| formula | space group | system | functional | ΔE for site exchange of a nearby atom pair [eV] |
|---|---|---|---|---|
| Cs5Be4Zn6Mo4AsO26 | P21 | Mo and As on each other's sites, charge: 0 | ML-r2SCAN+U | 1.22 |
| Mg3Cd8Ga4Hg6Se23 | C222 | interchange of one Cd atom and one Mg atom, charge: 0 | ML-r2SCAN+rVV10 | -0.04 |
| Ti2InC MAX phase | - | interchange of one In atom and one Ti atom, charge: 0 | ML-r²SCAN | 4.82 |
| Li3La3Mg6GaPd4 | Cm | interchange of one Mg atom and one Li atom, charge: 0 | ML-r²SCAN | 0.04 |
| Eu2Zn2Sn2O | P63/mmc | Sn and Zn on each other's sites, charge: 0 | ML-r2SCAN+rVV10 | 1.22 |
| YMgPO2N2 | C2/m | interchange of one Y atom and one Mg atom, charge: 0 | ML-r²SCAN | 1.46 |
| K3Co4As4 | I-43m | As and Co on each other's sites, charge: 0 | ML-r2SCAN+rVV10 | 3.19 |
| Y3Ni4B4O3 | I4/mmm | interchange of one B atom and one Ni atom, charge: 0 | ML-r²SCAN | 2.22 |
| Ca2La12Sc3Zn18Rh2 | P63/mmc | interchange of one Sc atom and one La atom, charge: 0 | ML-r²SCAN | 0.08 |
| RbPrB12 | Fm-3m | interchange of one B atom and one Rb atom, charge: 0 | ML-r²SCAN | 10.35 |
| Ta5B6 | Cmmm | interchange of one Ta atom and one B atom, charge: 0 | ML-r²SCAN | 7.28 |
| CaZrSi3O7 | P4mm | interchange of one Zr atom and one Ca atom, charge: 0 | ML-r²SCAN | 2.20 |
| Pd16S7 | I-43m | Pd and S on each other's sites, charge: 0 | ML-r²SCAN | 2.22 |
| HfFe2Co2Al8 | C2/m | Co and Hf on each other's sites, charge: 0 | ML-r²SCAN | 2.49 |
| NiPt2Sn6 | P4bm | interchange of one Pt atom and one Ni atom, charge: 0 | ML-r²SCAN | 0.33 |
| Dy2Pd2Rh | P4/mbm | interchange of one Rh atom and one Pd atom, charge: 0 | ML-r²SCAN | 0.32 |